Approximate values from a learned model (not simulated directly).

We ran ML-DFT (r2SCAN) on a (1 1 1)-oriented cubic NaBaNb2O6 surface [#225] and found that its surface energy per unit area is 1.5 J/m^2.
We ran ML-DFT (r2SCAN) on a (1 0 0)-oriented monoclinic Na3Nd(BO3)2 surface [#14] and found that its surface energy per unit area is 0.7 J/m^2.
We ran ML-DFT (r2SCAN) on a (1 5 1)-oriented orthorhombic Ta3Nb2B6 surface [#65] and found that its surface energy per unit area is 3.2 J/m^2.
When a (0001)-oriented hexagonal Ba2NiZn2P3 surface [#194] is calculated with ML-DFT (PBEsol), the surface energy per unit area is 0.8 J/m^2.
We ran ML-DFT (r2SCAN) on the (101) surface of TaAg2 [I4/mmm] and found that its surface energy per unit area is 1.7 J/m^2.
When a (1 1 -1)-oriented triclinic KCo5S2O6 surface [#2] is calculated with ML-DFT (r2SCAN), the surface energy per unit area is 0.5 J/m^2.
When the (31-5) surface of Ca10Sb2S7 [C2/m] is calculated with ML-DFT (r2SCAN), the surface energy per unit area is 0.5 J/m^2.
When a (1 -2 1)-oriented triclinic In6Ag3Sb6Te5S9 surface [#1] is calculated with ML-DFT (r2SCAN), the surface energy per unit area is 0.3 J/m^2.
We ran ML-DFT (r2SCAN) on a (0 0 1)-oriented monoclinic Ba2ZrS4 surface [#11] and found that its surface energy per unit area is 0.3 J/m^2.
We ran ML-DFT (r2SCAN) on the (11-24) surface of Te3O [P-31c] and found that its surface energy per unit area is 0.1 J/m^2.
When a (0 2 1)-oriented orthorhombic Fr2Li2HfSe4 surface [#64] is calculated with ML-DFT (r2SCAN), the surface energy per unit area is 0.2 J/m^2.
When a (0 1 0)-oriented monoclinic Rb2BaCd15PdAu4S15 surface [#7] is calculated with ML-DFT (r2SCAN), the surface energy per unit area is 0.4 J/m^2.